Properties predicted by machine learning for materials that may not exist.

- Pt7Sb (Fm-3m): ML-r²SCAN modulus of rigidity (G) 33.2 GPa
- GdPS (001) (Pnma), from the bulk band edges: ML-r²SCAN ionisation energy 5.56 eV
- InGaAlSb3 (Imm2), Mg on Al's site, in the growth that favours it most: ML-r²SCAN+rVV10 with HSE06 band edges (remark: further charges may be stable) formation energy for EF in the middle of the band gap 0.20 eV
- Mg0.625Cd0.375Se/Ga0.625Al0.375As heterojunction (substrate: GaAs(110)): ML-HSE06 + spin-orbit coupling (remark: this method failed a lab check) conduction band offset ΔEc (positive if lower in Cd0.375Mg0.625Se) 0.40 eV
- Ca4Ga7AlO16 (13-1) (Pm), from the bulk band edges: ML-r²SCAN ionisation energy 6.65 eV
- stannite Cu2MgSnS4: ML-r²SCAN+rVV10 low-frequency dielectric constant 10.0
- Ti3OsN (P-4m2): ML-PBEsol bulk modulus K 225 GPa
- Sc8CrCu7Se16 (P2_1/c): ML-HSE06 optical dielectric constant 9.1
- MgTi5Zn6 (Immm), Zn vacancy hopping, path: the easiest: ML-r²SCAN on a learned potential's paths migration energy barrier 0.72 eV
- V3HPbIO11 (Fdd2): ML-r²SCAN effective mass of holes 10.0 m₀
- a-Ti0.54Y0.46O1.77: ML-r²SCAN+rVV10 (remark: a learned potential made the glass) elastic modulus 121 GPa
- Ag2Ti4O9 (C2/m), Ta_Ti: ML-DD-RSH-CAM (remark: further charges may be stable) (+/0) donor level above the valence band 3.21 eV